Estimates, from a fitted model

Columns: ML-estimated elastic constant C13 [GPa]; ML-estimated Debye temperature [kelvin]
PrYNb$_4$O$_{13}$: 108 470
BaLi2Sm2F10: 48.8 330
SiB$_2$Rh$_5$ (I4/mcm): 214 380
AlO: 66 660
CsTbSe$_2$ (R$\bar{3}$m): 23.7 200
KLi0.5Cs0.5SeO4: 16.9 270
Ba2RhSCl2F3: 30.0 230
NaGaSiO$_4$: 41.9 440
Gd2Sb: 34.7 210
ScRh$_5$: 142 410
CaP$_2$CO$_6$: 31.1 430
Al0.5Sc0.5N: 122 770
LaVS$_4$ (I4$_1$/amd): 34.4 260
FeCS$_3$: 19.5 300
PAu$_3$: 95 150
S$_{0.06}$Cl$_{0.94}$: 4.80 150
La0.94Pr0.06SbO4: 92 400
MgNa: 12.3 250
MnIF: 14.5 190
Pd$_3$C$_2$ (R$\bar{3}$c): 148 270
CsAsO3 (R-3c): 14.4 200
GaCS$_3$: 10.3 250